compound & functional & remark & result \\
\hline
Al₀.₆₈₇₅Ga₀.₃₁₂₅As₀.₉₃₇₅Sb₀.₀₆₂₅/Zn₀.₃₇₅Hg₀.₆₂₅S heterojunction, pseudomorphic on Hg₀.₁₂₅Mg₀.₈₇₅S(001) & ML-HSE06 + spin-orbit coupling & this method failed a lab check & valence band offset (Al₀.₆₈₇₅Ga₀.₃₁₂₅As₀.₉₃₇₅Sb₀.₀₆₂₅ relative to Hg₀.₆₂₅Zn₀.₃₇₅S) 0.68 eV \\
InAs/InP₀.₃₇₅As₀.₆₂₅ heterojunction, pseudomorphic on Zn₀.₅Mg₀.₅Te(110) & ML-HSE06 + spin-orbit coupling & this method failed a lab check & valence band offset (InAs relative to InAs₀.₆₂₅P₀.₃₇₅) 0.09 eV \\
GaSb₀.₅As₀.₅/GaAs heterojunction, pseudomorphic on InP(110) & ML-HSE06 + spin-orbit coupling & this method failed a lab check & valence band offset (GaAs₀.₅Sb₀.₅ relative to GaAs) 0.25 eV \\
AlP₀.₂₅As₀.₇₅/Sn₀.₀₉₃₇₅Ge₀.₉₀₆₂₅ heterojunction, pseudomorphic on GaAs(001) & ML-HSE06 + spin-orbit coupling & this method failed a lab check & valence band offset (AlAs₀.₇₅P₀.₂₅ relative to Ge₀.₉₀₆₂₅Sn₀.₀₉₃₇₅) -1.52 eV \\
In₀.₆₂₅Ga₀.₃₇₅As₀.₄₃₇₅P₀.₅₆₂₅/Ga₀.₆₈₇₅In₀.₃₁₂₅P heterojunction, pseudomorphic on Cd₀.₀₆₂₅Mg₀.₉₃₇₅Se(110) & ML-HSE06 + spin-orbit coupling & this method failed a lab check & valence band offset (In₀.₆₂₅Ga₀.₃₇₅As₀.₄₃₇₅P₀.₅₆₂₅ relative to In₀.₃₁₂₅Ga₀.₆₈₇₅P) 0.07 eV \\
GaAs0.5Sb0.5/In0.125Ga0.875Sb on GaAs0.25P0.75(110) & ML-HSE06 + spin-orbit coupling & this method failed a lab check & valence band offset (GaAs₀.₅Sb₀.₅ relative to In₀.₁₂₅Ga₀.₈₇₅Sb) -0.54 eV \\
Cd₀.₅Zn₀.₅Se/InP₀.₇₅As₀.₂₅ heterojunction, pseudomorphic on InP(001) & ML-HSE06 + spin-orbit coupling & this method failed a lab check & valence band offset (Zn₀.₅Cd₀.₅Se relative to InAs₀.₂₅P₀.₇₅) -0.53 eV \\
Cd₀.₇₅Zn₀.₂₅Se/In₀.₀₆₂₅Al₀.₄₃₇₅Ga₀.₅As₀.₅Sb₀.₅ heterojunction, pseudomorphic on Al₀.₃₇₅Ga₀.₆₂₅Sb(001) & ML-HSE06 + spin-orbit coupling & this method failed a lab check & valence band offset (Zn₀.₂₅Cd₀.₇₅Se relative to In₀.₀₆₂₅Al₀.₄₃₇₅Ga₀.₅As₀.₅Sb₀.₅) -1.04 eV \\
ZnTe₀.₈₁₂₅S₀.₁₈₇₅/In₀.₁₈₇₅Ga₀.₈₁₂₅As₀.₀₆₂₅P₀.₁₂₅Sb₀.₈₁₂₅ heterojunction, pseudomorphic on GaSb(001) & ML-HSE06 + spin-orbit coupling & this method failed a lab check & valence band offset (ZnS₀.₁₈₇₅Te₀.₈₁₂₅ relative to In₀.₁₈₇₅Ga₀.₈₁₂₅As₀.₀₆₂₅P₀.₁₂₅Sb₀.₈₁₂₅) -0.67 eV \\
Hg0.5625Cd0.4375Se/Hg0.0625Cd0.9375Se on InP(001) & ML-HSE06 + spin-orbit coupling & this method failed a lab check & valence band offset (Hg₀.₅₆₂₅Cd₀.₄₃₇₅Se relative to Hg₀.₀₆₂₅Cd₀.₉₃₇₅Se) 0.29 eV \\
InP₀.₉₃₇₅As₀.₀₆₂₅/GaP₀.₃₇₅As₀.₆₂₅ heterojunction, pseudomorphic on In₀.₃₁₂₅Ga₀.₆₈₇₅As(001) & ML-HSE06 + spin-orbit coupling & this method failed a lab check & valence band offset (InAs₀.₀₆₂₅P₀.₉₃₇₅ relative to GaAs₀.₆₂₅P₀.₃₇₅) -0.34 eV \\
Cd₀.₈₁₂₅Zn₀.₁₈₇₅Se/InAs₀.₆₂₅P₀.₁₈₇₅Sb₀.₁₈₇₅ heterojunction, pseudomorphic on InP(001) & ML-HSE06 + spin-orbit coupling & this method failed a lab check & valence band offset (Zn₀.₁₈₇₅Cd₀.₈₁₂₅Se relative to InAs₀.₆₂₅P₀.₁₈₇₅Sb₀.₁₈₇₅) -1.07 eV \\
Ga₀.₆₈₇₅In₀.₃₁₂₅As/Ga₀.₈₁₂₅In₀.₁₈₇₅As heterojunction, pseudomorphic on GaAs(001) & ML-HSE06 + spin-orbit coupling & this method failed a lab check & valence band offset (In₀.₃₁₂₅Ga₀.₆₈₇₅As relative to In₀.₁₈₇₅Ga₀.₈₁₂₅As) 0.05 eV \\
GaAs/GaP heterojunction, pseudomorphic on In₀.₁₂₅Al₀.₈₇₅As(001) & ML-HSE06 + spin-orbit coupling & this method failed a lab check & valence band offset (GaAs relative to GaP) 0.24 eV \\
AlSb₀.₈₇₅P₀.₁₂₅/GaSb₀.₁₂₅As₀.₈₇₅ heterojunction, pseudomorphic on GaSb(001) & ML-HSE06 + spin-orbit coupling & this method failed a lab check & valence band offset (AlP₀.₁₂₅Sb₀.₈₇₅ relative to GaAs₀.₈₇₅Sb₀.₁₂₅) -0.32 eV \\
In₀.₅₆₂₅Ga₀.₄₃₇₅As₀.₁₈₇₅P₀.₇₅Sb₀.₀₆₂₅/In₀.₆₈₇₅Al₀.₁₈₇₅Ga₀.₁₂₅As heterojunction, pseudomorphic on InP(001) & ML-HSE06 + spin-orbit coupling & this method failed a lab check & valence band offset (In₀.₅₆₂₅Ga₀.₄₃₇₅As₀.₁₈₇₅P₀.₇₅Sb₀.₀₆₂₅ relative to In₀.₆₈₇₅Al₀.₁₈₇₅Ga₀.₁₂₅As) -0.06 eV \\
Ga₀.₅In₀.₅P/In₀.₆₂₅Ga₀.₃₇₅As₀.₅P₀.₅ heterojunction, pseudomorphic on InP(001) & ML-HSE06 + spin-orbit coupling & this method failed a lab check & valence band offset (In₀.₅Ga₀.₅P relative to In₀.₆₂₅Ga₀.₃₇₅As₀.₅P₀.₅) -0.09 eV \\
GaP₀.₈₁₂₅As₀.₁₈₇₅/AlP heterojunction, pseudomorphic on Al₀.₁₈₇₅Ga₀.₈₁₂₅As(001) & ML-HSE06 + spin-orbit coupling & this method failed a lab check & valence band offset (GaAs₀.₁₈₇₅P₀.₈₁₂₅ relative to AlP) 0.68 eV \\
Ge₀.₅Si₀.₅/Si₀.₆₈₇₅Ge₀.₁₈₇₅Sn₀.₁₂₅ heterojunction, pseudomorphic on Ge(110) & ML-HSE06 + spin-orbit coupling & this method failed a lab check & valence band offset (Si₀.₅Ge₀.₅ relative to Si₀.₆₈₇₅Ge₀.₁₈₇₅Sn₀.₁₂₅) 0.02 eV \\
Ga₀.₉₃₇₅In₀.₀₆₂₅As/AlP₀.₂₅As₀.₇₅ heterojunction, pseudomorphic on GaAs(001) & ML-HSE06 + spin-orbit coupling & this method failed a lab check & valence band offset (In₀.₀₆₂₅Ga₀.₉₃₇₅As relative to AlAs₀.₇₅P₀.₂₅) 0.70 eV \\
In₀.₁₈₇₅Al₀.₈₁₂₅As₀.₁₈₇₅P₀.₈₁₂₅/AlP₀.₈₁₂₅As₀.₁₈₇₅ heterojunction, pseudomorphic on GaAs(110) & ML-HSE06 + spin-orbit coupling & this method failed a lab check & valence band offset (In₀.₁₈₇₅Al₀.₈₁₂₅As₀.₁₈₇₅P₀.₈₁₂₅ relative to AlAs₀.₁₈₇₅P₀.₈₁₂₅) 0.06 eV \\
In₀.₇₅Al₀.₁₈₇₅Ga₀.₀₆₂₅As/AlSb heterojunction, pseudomorphic on AlSb(001) & ML-HSE06 + spin-orbit coupling & this method failed a lab check & valence band offset (In₀.₇₅Al₀.₁₈₇₅Ga₀.₀₆₂₅As relative to AlSb) -0.12 eV \\
GaAs/Ga₀.₆₂₅Al₀.₃₇₅P heterojunction, pseudomorphic on GaAs(001) & ML-HSE06 + spin-orbit coupling & this method failed a lab check & valence band offset (GaAs relative to Al₀.₃₇₅Ga₀.₆₂₅P) 0.52 eV \\
GaAs₀.₅₆₂₅P₀.₁₈₇₅Sb₀.₂₅/In₀.₁₂₅Ga₀.₈₇₅As₀.₅P₀.₅ heterojunction, pseudomorphic on GaAs₀.₈₁₂₅P₀.₁₈₇₅(001) & ML-HSE06 + spin-orbit coupling & this method failed a lab check & valence band offset (GaAs₀.₅₆₂₅P₀.₁₈₇₅Sb₀.₂₅ relative to In₀.₁₂₅Ga₀.₈₇₅As₀.₅P₀.₅) 0.55 eV \\
Ga₀.₀₆₂₅In₀.₉₃₇₅As/In₀.₁₈₇₅Ga₀.₈₁₂₅As₀.₂₅Sb₀.₇₅ heterojunction, pseudomorphic on GaSb(001) & ML-HSE06 + spin-orbit coupling & this method failed a lab check & valence band offset (In₀.₉₃₇₅Ga₀.₀₆₂₅As relative to In₀.₁₈₇₅Ga₀.₈₁₂₅As₀.₂₅Sb₀.₇₅) -0.47 eV \\
Ga₀.₅In₀.₅As/Hg₀.₀₆₂₅Zn₀.₉₃₇₅S₀.₈₁₂₅Te₀.₁₈₇₅ heterojunction, pseudomorphic on ZnSe₀.₁₈₇₅Te₀.₈₁₂₅(001) & ML-HSE06 + spin-orbit coupling & this method failed a lab check & valence band offset (In₀.₅Ga₀.₅As relative to Hg₀.₀₆₂₅Zn₀.₉₃₇₅S₀.₈₁₂₅Te₀.₁₈₇₅) 0.52 eV \\
Ga₀.₁₂₅Al₀.₈₇₅As/Al₀.₅₆₂₅Ga₀.₄₃₇₅As₀.₈₇₅P₀.₁₂₅ heterojunction, pseudomorphic on In₀.₈₇₅Al₀.₁₂₅P(001) & ML-HSE06 + spin-orbit coupling & this method failed a lab check & valence band offset (Al₀.₈₇₅Ga₀.₁₂₅As relative to Al₀.₅₆₂₅Ga₀.₄₃₇₅As₀.₈₇₅P₀.₁₂₅) -0.16 eV \\
Ga₀.₇₅In₀.₂₅N/In₀.₁₂₅Al₀.₃₇₅Ga₀.₅N heterojunction, pseudomorphic on Al₀.₁₈₇₅Ga₀.₈₁₂₅N(10−10) & ML-HSE06 + spin-orbit coupling & this method failed a lab check & valence band offset (In₀.₂₅Ga₀.₇₅N relative to In₀.₁₂₅Al₀.₃₇₅Ga₀.₅N) 0.38 eV \\
In0.4375Al0.1875Ga0.375As/In0.25Al0.75As on InP(001) & ML-HSE06 + spin-orbit coupling & this method failed a lab check & valence band offset (In₀.₄₃₇₅Al₀.₁₈₇₅Ga₀.₃₇₅As relative to In₀.₂₅Al₀.₇₅As) 0.23 eV \\
CdSe₀.₂₅S₀.₇₅/InP heterojunction, pseudomorphic on InP(001) & ML-HSE06 + spin-orbit coupling & this method failed a lab check & valence band offset (CdS₀.₇₅Se₀.₂₅ relative to InP) -0.68 eV \\
Zn₀.₁₂₅Cd₀.₁₈₇₅Mg₀.₆₈₇₅S/Hg₀.₂₅Cd₀.₁₂₅Mg₀.₆₂₅S heterojunction, pseudomorphic on ZnS₀.₅Se₀.₅(001) & ML-HSE06 + spin-orbit coupling & this method failed a lab check & valence band offset (Zn₀.₁₂₅Cd₀.₁₈₇₅Mg₀.₆₈₇₅S relative to Hg₀.₂₅Cd₀.₁₂₅Mg₀.₆₂₅S) -0.38 eV \\
Ga₀.₁₂₅Al₀.₈₇₅Sb/GaSb₀.₆₈₇₅As₀.₃₁₂₅ heterojunction, pseudomorphic on In₀.₉₃₇₅Ga₀.₀₆₂₅As(001) & ML-HSE06 + spin-orbit coupling & this method failed a lab check & valence band offset (Al₀.₈₇₅Ga₀.₁₂₅Sb relative to GaAs₀.₃₁₂₅Sb₀.₆₈₇₅) -0.26 eV \\